Surrogate-model predictions

Compound & System & Functional & Charge-conserving binding energy for Ge_Ca(+2) + Sn_Ca(+2) → Ge_Ca–Sn_Ca(+4) [eV] \\
\hline
α-CaF2 & Sn at a site normally held by Ca directly beside a single Ge atom replacing Ca & estimated HSE06 & -0.93 \\